Machine-learning estimates (not simulated directly):

Task: estimate the ML-r²SCAN+rVV10 result for a-In$_{10}$Ge$_{72}$Sb$_{18}$ (at.%) (remark: a learned potential made the glass).
Answer: Young's modulus (Y) 62 GPa

Q: What does ML-r2SCAN meta-GGA give for a-Ta$_{36}$Cu$_{35}$N$_{29}$ (at.%) (remark: a learned potential made the glass; the modulus is about 15% above a fully relaxed glass's)?
A: The Young's modulus (Y) is 144 GPa.